Estimates for ideal, clean interfaces

crystal  method  remark  work of separation W_sep [J m-2]
Fm-3m Au(111) on Cmcm CaPtO3(110)  ML-predicted r2SCAN+rVV10  this method failed a lab check: work of separation  1.7
NiSi(011)/Ba3P14(010) interface  ML-predicted r2SCAN+rVV10  this method failed a lab check: work of separation  1
YbHg(110)/Pd(110) interface  ML-predicted r2SCAN+rVV10  -  3.5
Im-3m Ta(110) on P63/mmc Mg(10-11)  ML-predicted r2SCAN+rVV10  -  2.6
Al(111)/Sc2Si2O7(110) interface  ML-predicted r2SCAN+rVV10  this method failed a lab check: work of separation  0.7
Pbam Y4C5(010) on P21/c MoO2(010)  ML-predicted r2SCAN+rVV10  -  2.1
Pd2B(101)/TiH2(101) interface  ML-predicted r2SCAN+rVV10  -  2.4
interface between Ta(110) and Ca-terminated CaZrO3(010) (orthorhombic perovskite structure)  ML-predicted r2SCAN+rVV10  this method failed a lab check: a work of adhesion's change between two substrates  1.7
HfSiS(001)/BaSnO3(100) interface  ML-predicted r2SCAN+rVV10  this method failed a lab check: work of separation  0.9
ThTe(111)/Th(100) interface  ML-predicted r2SCAN+rVV10  -  1.7
interface between Pt(001) and BN(0001) (layered boron nitride structure)  ML-predicted r2SCAN+rVV10  this method failed its lab check  0.5
Sc3InN(110)/cubic ZrO2(110) interface  ML-predicted r2SCAN+rVV10  this method failed a lab check: work of separation  2.6
Pt2Te3(0001)/BaMg2Sb2(0001) interface  ML-predicted r2SCAN+rVV10  this method failed a lab check: work of separation  0.5
Zn(0001)/LaPb3(110) interface  ML-predicted r2SCAN+rVV10  -  1.2
Zr5Al3C(10-10)/HoS(100) interface  ML-predicted r2SCAN+rVV10  -  1.6
NiAl(110)/Ge3N4(10-10) interface  ML-predicted r2SCAN+rVV10  this method failed a lab check: work of separation  2.3